# Estimates from a network trained on simulations for possibly hypothetical materials (not calculations)

According to ML-r²SCAN, LaRh₂Cu₄ (I4/mmm) has a reflectivity for light of wavelength 633 nm of 58 %. According to ML-r²SCAN, Sc₃Ag₂Sn₄ (C2/m) has a reflectivity for light of wavelength 633 nm of 54 %. According to ML-r²SCAN, TaV₁₂Ge₃ (Pmmm) has a reflectivity for light of wavelength 633 nm of 61 %. According to ML-r²SCAN, Rh₂MnFe (P4/mmm) has a reflectivity for light of wavelength 633 nm of 60 %. According to ML-r²SCAN, Y₆Mg₉In₄Co₅ (Fmmm) has a reflectivity for light of wavelength 633 nm of 59 %. According to ML-r²SCAN, Co₃Au₄Ga (Pmma) has a reflectivity for light of wavelength 633 nm of 63 %. According to ML-r²SCAN, Ti₂VPt (Fm3̄m) has a reflectivity for light of wavelength 633 nm of 60 %. According to ML-r²SCAN, Ti₅NbSn₃ (P6₃/mcm) has a reflectivity for light of wavelength 633 nm of 53 %. According to ML-r²SCAN, Sc6C2PCu3 (C2/m) has a reflectivity for light of wavelength 633 nm of 44 %. According to ML-r2SCAN+rVV10, Sr₂ZnGaN (P2₁/m) has a reflectivity for light of wavelength 633 nm of 42 %. At the ML-r2SCAN+rVV10 level, ordered ZnTe₀.₈S₀.₂ (I4/mmm) shows a reflectivity for light of wavelength 633 nm of 33 %. At the ML-r²SCAN level, TaNi2Hf2 (C2/m) shows a reflectivity for light of wavelength 633 nm of 56 %.